At the ML-r2SCAN+rVV10 shifted to the HSE06 gap level, the calcium telluride CaTe<sub>2</sub> (No. 205) shows a theoretical maximum power conversion efficiency of a 0.5 μm thick solar cell from direct absorption of 10.9 %.
At the ML-r2SCAN+U level, In<sub>10</sub>Si<sub>6</sub>Ni<sub>5</sub>Sn<sub>4</sub>Po<sub>16</sub>S<sub>24</sub> (No. 9) shows a largest atom-resolved magnetic moment of 1.15 μB.